These notes report only estimates from a machine-learned model of what the named methods would give, not calculations or measurements. Some random noise has been added.

In this work, the defect-defect binding energy for a substitutional Ni atom and a single Ba atom replacing Si in adjacent positions in the Si (Fd-3m) lattice (remark: all defects neutral) at the ML-estimated HSE06 level is 1.6 eV.
This section concerns Te substituting for Si in the interfacial region of Ta5B6/Si(110) (remark: an idealized interface), whose best-site segregation energy (interface minus semiconductor interior) in ML-estimated r2SCAN is -2.2 eV.
Entry for W at an interstitial site at the Si(111) face beneath a layer of YGe (remark: an idealized interface): ML-estimated r2SCAN bulk-to-interface transfer energy (dopant energy at the best interface site minus that in the semiconductor) = -1.8 eV.
For Zr at an interstitial site at the interface of Er (hcp) on Si(111) (remark: an idealized interface), the segregation energy (best interface site versus semiconductor bulk, negative values favour pile-up) at the ML-estimated r2SCAN level of theory is about -1.0 eV.
ML-estimated HSE06 puts the pair binding energy (energy of the isolated neutral defects minus that of the neutral pair) for Na substituting for Si paired with interstitial N at nearest-neighbour distance in SiGe (F-43m) at 1.2 eV.
With the ML-estimated r2SCAN functional, the segregation energy (minimum dopant energy over interface sites minus its energy within the semiconductor) for one F atom in an interstitial position at the interface of Si(110) with an overlayer of NbGe2 (CrSi2 type) (remark: an idealized interface) works out to -1.7 eV.
Question: For a substitutional Si atom and an interstitial Au atom side by side in diamond, what is the neutral complex binding energy in ML-estimated HSE06? Answer: about 0.12 eV.
[ML-estimated r2SCAN] The interface segregation energy (referenced to the dopant inside the semiconductor, negative if the best interface site attracts it) for the Ga-on-Ge substitution at an interface site in the ZrSi (FeB type)/Ge(110) stack (remark: an idealized interface) is -0.77 eV.
According to ML-estimated HSE06, the defect-pair binding energy (all species neutral, positive for attraction) for Cu occupying one Zr site adjacent to As substituting for Hf in Hf0.5Zr0.5O2 in hafnia's polar orthorhombic form, with Hf and Zr in alternate (001) planes equals 3.9 eV.
Modelling a layer of Cu(111) on a substrate of corundum-type Al2O3(11-20) with 3.7 atoms of O per square nanometre sandwiched between them (remark: this method failed a lab check: a work of adhesion's change between two substrates) with ML-estimated r2SCAN+rVV10, one finds that the separation energy per unit area (after relaxation, impurity kept on the side that minimizes the energy) is 2.2 J/m².
In the case of Bi occupying one Si site at the boundary between Si(001) and a film of Cr (remark: an idealized interface), the interface segregation energy from ML-estimated r2SCAN is -0.58 eV.
When As on the Ge sublattice at an interface site in the Ga/Ge(001) stack (remark: an idealized interface) is treated with ML-estimated r2SCAN, the segregation energy (minimum dopant energy over interface sites minus its energy within the semiconductor) is about -1.06 eV.
